Within ML-r2SCAN+rVV10 with HSE06 band edges, Re(0001) on Zr-ended SrZrO3(010) (orthorhombic perovskite structure) is found to have an electron barrier of 1.91 eV.

Zr(0001) on a Ta2O5(110) substrate was studied in ML-r2SCAN+rVV10 with HSE06 band edges, where its electron barrier equals 0.63 eV.

K(110) on a KBr(001) substrate was studied in ML-r2SCAN+rVV10 with HSE06 band edges, where its electron barrier equals 0.58 eV.

Zr(0001) on a Sc2O3(110) substrate was studied in ML-r2SCAN+rVV10 with HSE06 band edges, where its electron barrier equals 1.22 eV.

Within ML-r2SCAN+rVV10 with HSE06 band edges, Re(0001) on a HfSiO4(101) substrate is found to have an electron barrier of 3.54 eV.

Pt(111) on MgO(001) (rock salt structure) was studied in ML-r2SCAN+rVV10 with HSE06 band edges, where its electron barrier equals 4.45 eV.

Within ML-r2SCAN+rVV10 with HSE06 band edges, TiN(001) on a BAs(110) substrate is found to have an electron barrier of 1.31 eV.

Pt3Sn(111) on a SrF2(110) substrate was studied in ML-r2SCAN+rVV10 with HSE06 band edges, where its electron barrier equals 4.53 eV.

Within ML-r2SCAN+rVV10 with HSE06 band edges, Sc(0001) on a SrHfO3(001) substrate is found to have an electron barrier of 0.83 eV.

Within ML-r2SCAN+rVV10 with HSE06 band edges, Rh(111) on a corundum-type Ga2O3(01−12) substrate is found to have an electron barrier of 1.68 eV.

Cu3Au(111) on a BaO(001) substrate was studied in ML-r2SCAN+rVV10 with HSE06 band edges, where its electron barrier equals 1.80 eV.

TiAl(101) on a NaTaO3(001) substrate was studied in ML-r2SCAN+rVV10 with HSE06 band edges, where its electron barrier equals -0.04 eV.